Machine-learning estimates for possibly hypothetical materials (not first-principles results).

1. glassy Si26.6La7.5B3.4O48.8N13.8: ML-r2SCAN with HSE06's shift (remark: a learned potential made the glass; this method failed a lab check) predicted optical gap E_opt from Tauc extrapolation 5.38 eV